Machine-learning estimates, not calculations

R-3m CaUO4(01-12) on P4/nmm SrTiN2(001) | surrogate r2SCAN+rVV10 | work of separation W_sep: 1 J/m2
LaSeF(10-12) (P6_3/mmc) with a Na(110) (Im-3m) overlayer | surrogate r2SCAN+rVV10 (remark: this method failed a lab check: work of separation) | work of separation W_sep: 0.7 J/m2
Pnma Cr3C(011) on Pnma Ni2Ge(001) | surrogate r2SCAN+rVV10 | work of separation W_sep: 5.2 J/m2
FeBO3(0001) (R-3c) with a TbZn(110) (Pm-3m) overlayer | surrogate r2SCAN+rVV10 (remark: this method failed a lab check: work of separation) | work of separation W_sep: 2.7 J/m2
CaZn2As2(10-11) (P-3m1) with a HoTl(110) (Pm-3m) overlayer | surrogate r2SCAN+rVV10 (remark: this method failed a lab check: work of separation) | work of separation W_sep: 1.2 J/m2
CdS(110) (F-43m) with a MoSe2(0001) (P6_3/mmc) overlayer | surrogate r2SCAN+rVV10 | work of separation W_sep: 0.3 J/m2
Ag(111) (Fm-3m) with a Ti9Se2(100) (Pbam) overlayer | surrogate r2SCAN+rVV10 | work of separation W_sep: 2.8 J/m2
CuInO2(01-12) (R-3m) with a CuAl2(110) (I4/mcm) overlayer | surrogate r2SCAN+rVV10 (remark: this method failed a lab check: work of separation) | work of separation W_sep: 1.5 J/m2
CuAu(101)/anti-CdI2-type Nb2C(0001) | surrogate r2SCAN+rVV10 (remark: this method has passed no lab check, and failed one on pairs that react) | work of separation W_sep: 4 J/m2
TaN(100) (Fm-3m) with a Ta4N5(100) (I4/m) overlayer | surrogate r2SCAN+rVV10 | work of separation W_sep: 2.8 J/m2
Ir(001)/δ-MoN-type MoN(10−10) | surrogate r2SCAN+rVV10 (remark: this method has passed no lab check, and failed one on pairs that react) | work of separation W_sep: 3.8 J/m2
Pd(111)/rutile-type ZnF2(100) | surrogate r2SCAN+rVV10 (remark: this method has passed no lab check, and failed one on pairs that react) | work of separation W_sep: 0.6 J/m2
R-3m PdCoO2(0001) on P63/mmc Ho(10-10) | surrogate r2SCAN+rVV10 | work of separation W_sep: 6 J/m2
CaAg(001) (Cmcm) with a NiSb(10-11) (P6_3/mmc) overlayer | surrogate r2SCAN+rVV10 | work of separation W_sep: 2 J/m2
TiB(101) (Pnma) with a Sc5Si3(10-10) (P6_3/mcm) overlayer | surrogate r2SCAN+rVV10 | work of separation W_sep: 4.3 J/m2
LuPd(110) (Pm-3m) with a LaCu2(0001) (P6/mmm) overlayer | surrogate r2SCAN+rVV10 | work of separation W_sep: 2.7 J/m2
Cmcm FeAl6(001) on Fm-3m Pd(100) | surrogate r2SCAN+rVV10 | work of separation W_sep: 5 J/m2
GaSb(110) (F-43m) with a SrSe(100) (Fm-3m) overlayer | surrogate r2SCAN+rVV10 | work of separation W_sep: 0.3 J/m2
Pm-3m ErMg(110) on P-3m1 CaMg2Bi2(0001) | surrogate r2SCAN+rVV10 (remark: this method failed a lab check: work of separation) | work of separation W_sep: 1.3 J/m2
SrHfO3(101) (Pnma) with an Au(100) (Fm-3m) overlayer | surrogate r2SCAN+rVV10 (remark: this method failed a lab check: work of separation) | work of separation W_sep: 1.1 J/m2
YB2(10-11) (P6/mmm) with a TaIr3(111) (Pm-3m) overlayer | surrogate r2SCAN+rVV10 | work of separation W_sep: 3.9 J/m2
TiSi2(001) (Fddd) with a ZrAl3(001) (I4/mmm) overlayer | surrogate r2SCAN+rVV10 | work of separation W_sep: 2.9 J/m2
P-6m2 TaN(10-11) on P21/m TiS3(001) | surrogate r2SCAN+rVV10 (remark: this method failed a lab check: work of separation) | work of separation W_sep: 3.5 J/m2
Ti3AlN(110) (Pm-3m) with a Pt2Ge3(100) (Pnma) overlayer | surrogate r2SCAN+rVV10 | work of separation W_sep: 4.6 J/m2
Cu2CdGeTe4(001) (I-42m) with a MgSe(100) (Fm-3m) overlayer | surrogate r2SCAN+rVV10 | work of separation W_sep: 0.4 J/m2
InGaP2(112) (P-4m2) [zincblende (110)] with a Nb4O5(100) (P4_2/nmc) overlayer | surrogate r2SCAN+rVV10 (remark: this method failed a lab check: work of separation) | work of separation W_sep: 2.3 J/m2
La2O3(110) (Ia-3) with a CaSnO3(10-14) (R-3) overlayer | surrogate r2SCAN+rVV10 | work of separation W_sep: 1.5 J/m2
Fd-3m C(111) on P63mc GaN(0001)A | surrogate r2SCAN+rVV10 | work of separation W_sep: 1.6 J/m2
KNdTe2(10-11) (R-3m) with a Zr2InN(0001) (P6_3/mmc) overlayer | surrogate r2SCAN+rVV10 (remark: this method failed a lab check: work of separation) | work of separation W_sep: 1.1 J/m2
Ru7B3(0001) (P6_3mc) with a Cd(0001) (P6_3/mmc) overlayer | surrogate r2SCAN+rVV10 | work of separation W_sep: 2.9 J/m2
Zr(0001)/MgB-terminated aluminium diboride-type MgB2(10−14) | surrogate r2SCAN+rVV10 (remark: this method has passed no lab check, and failed one on pairs that react) | work of separation W_sep: 3.7 J/m2
Fm-3m NiSi2(110) on P21/c Bi2O3(10-1) | surrogate r2SCAN+rVV10 (remark: this method failed a lab check: work of separation) | work of separation W_sep: 0.6 J/m2